Estimated by a model fitted to DFT

ML-HSE06 predicts that Mg on Ge's site next to Sb on Ge's site in alpha-quartz GeO2 has a binding energy (positive if they attract) (between neutral defects) of 3.34 eV.
ML-HSE06 predicts that the Nb_In substitutional defect and a single N atom replacing O on neighbouring sites in crystalline InGaZnO4, with Ga and Zn ordered in rows (remark: shallow levels aren't counted) has a location of ε(+6/+2) above the valence band edge of 0.6 eV.
ML-estimated r2SCAN predicts that migration of interstitial Ga in MgO (Fm-3m) (rock-salt, charge -1) has a hopping barrier for long-range diffusion of 0.86 eV.
estimated HSE06 predicts that one S atom in place of a host O atom next to substitutional Y on the Hf site in monoclinic HfO2 has a fixed-charge binding energy for S_O(+6) + Y_Hf(-1) → S_O–Y_Hf(+5) of 1.65 eV.
estimated HSE06 predicts that a complex of substitutional indium on the molybdenum sublattice and tungsten on the molybdenum site in 2H-MoS2 (P63/mmc) has a binding energy (positive if they attract) (In_Mo(-1) + W_Mo(0) → In_Mo–W_Mo(-1)) of -0.08 eV.
surrogate HSE06 gives Cl on the C sublattice immediately neighbouring Ga at a site normally held by C in 4H-SiC (remark: shallow levels aren't counted) a charge transition level (+1/0) below the conduction band minimum of 0.67 eV.
estimated HSE06 predicts that the Ga_Al-O_i complex in wurtzite AlN (P63mc) (remark: shallow levels aren't counted) has a 0/-2 level, VBM-referenced of 3.08 eV.
ML-estimated HSE06 predicts that Ga on Zr's site next to In on Zr's site in monoclinic ZrO2 (remark: shallow levels aren't counted) has a ε(+1/0) − E_V of 0.42 eV.
surrogate HSE06 predicts that a Be_i interstitial beside Se in place of one N atom in β-Si3N4 (P63/m) has a Fermi-level-dependent binding energy at mid-gap of -0.31 eV.
ML-HSE06 predicts that N substituting for O and substitutional Re on the Si site side by side in α-quartz SiO2 (remark: shallow levels aren't counted) has a thermodynamic 0/-1 level above the valence band of 6.16 eV.
estimated r2SCAN gives the Ga_Zr–V_Zr complex in ZrN (Fm-3m) (rock-salt) a rate-limiting migration barrier of 3.64 eV.
surrogate HSE06 gives Sb on the Sc site paired with a Sc vacancy carrying total charge -3 in Sc2O3 (bixbyite) a rate-limiting migration barrier of 2.66 eV.
ML-estimated r2SCAN gives interstitial Se atoms carrying total charge -2 in LaAlO3 (rhombohedral) an energy barrier for diffusion (excluding formation) of 1.32 eV.
ML-estimated HSE06 predicts that the Cl-on-O substitution and substitutional Sn on the Al site on neighbouring sites in α-Al2O3 (R-3c) has a neutral-state association energy of 3.39 eV.
ML-estimated HSE06 gives the 1NN complex of a vacant In site with the V_In defect in bixbyite In2O3 an energy released by the reaction v_In(0) + v_In(+1) → v_In–v_In(+1) of 1.43 eV.
estimated r2SCAN predicts that substitutional Sn on the Zn sublattice diffusing with a Zn vacancy [-2] in ZnSe (F-43m) (zinc-blende) has a rate-limiting migration barrier of 1.58 eV.
ML-predicted HSE06 predicts that a complex of carbon in place of one boron atom and interstitial sodium in hexagonal BN has a reaction energy gain for C_B(-1) + Na_i(-1) → C_B–Na_i(-2) of 1.72 eV.
surrogate HSE06 predicts that a complex of Na replacing a B atom and a vacant As site in cubic BAs (F-43m) has a E_B (neutral) of 3.4 eV.
surrogate HSE06 gives a Mn_i interstitial beside a C interstitial in zinc-blende ZnS (F-43m) a stabilization energy of the pair in C_i(0) + Mn_i(+1) → C_i–Mn_i(+1) of 1.4 eV.
ML-r2SCAN gives P interstitial carrying total charge +5 in Si2N2O (Cmc21) (orthorhombic) a migration barrier of 2.18 eV.
ML-estimated HSE06 predicts that the Ge_Si-P_Si pair in silicon has a complex binding energy, Ge_Si(0) + P_Si(+1) → Ge_Si–P_Si(+1) of -0.01 eV.
ML-HSE06 predicts that the nearest-neighbour pair of Sr at a site normally held by Ga and substitutional Y on the Ga site in zinc-blende GaAs (remark: shallow levels aren't counted) has a 0/-1 ionization level above the VBM of 0.16 eV.
ML-HSE06 gives carbon in place of one nitrogen atom next to nitrogen at a gallium site in wurtzite GaN a binding energy (positive if they attract) (C_N(+1) + N_Ga(+2) → C_N–N_Ga(+3)) of 2.52 eV.
estimated r2SCAN gives vacancy-mediated Ag diffusion in NiSi2 (Fm-3m) (fluorite-type, on Si's site, paired with a vacancy of Si) an energy barrier for diffusion (excluding formation) of 1.75 eV.